Approximate values from a learned model for possibly hypothetical materials

Crystal	Space group	System	Theory	Remark	Result
SrHfInAs3	Cmcm	-	ML-r²SCAN	-	heat of formation -0.89 eV per atom
Sc6Fe5Si9Ru4	I4/mmm	-	ML-r²SCAN	-	heat of formation -0.71 eV per atom
BeGeAs2	Pca21	(101) face	ML-r2SCAN+rVV10	-	VBM depth below vacuum 5.06 eV
C6H12PON3	R3m	at 300 K	ML-r²SCAN	-	isotopically pure lattice thermal conductivity 2.04 W/mK
Zr2ZnS5	P21	-	ML-r2SCAN+rVV10	-	shear modulus 25.6 GPa
RhO6I3	R3	-	ML-HSE	-	high-frequency relative permittivity 5.35
PdSn	Pnma	(013) surface	ML-r²SCAN	-	surface energy γ 1.04 J m-2
FrNb7MoO21	R3	-	ML-r2SCAN+rVV10	-	heat of formation -2.79 eV per atom
ZrTi2N4	Pnma	-	ML-r²SCAN	-	hole mass 0.63 mₑ
Cr14H10O6Np	C2/m	-	ML-r2SCAN+rVV10	without LO-TO splitting	top zone-centre optical mode 1421 cm^-1
FrCrF4	P-62m	-	ML-r2SCAN+U and HSE06	-	ε(0) 6.26
a-W0.46In0.36Ge0.18O2.28	-	-	ML-r²SCAN	a learned potential made the glass	static relative permittivity εr 10.9
Sr4Sn5Te6Se9	R3	-	ML-r²SCAN	-	ε(0) 18.1
a-La0.52Si0.36Hf0.12OxNy (N/(N+O) = 0.5)	-	-	ML-r2SCAN with HSE06's shift	a learned potential made the glass; this method failed a lab check	predicted optical band gap (Tauc) 3.54 eV
BaSrPb2Au	Cmmm	-	ML-r2SCAN+rVV10	-	predicted bandgap energy 0.00 eV
Ta3SnC2	P63/mmc	-	ML-r²SCAN	-	predicted bandgap energy 0.00 eV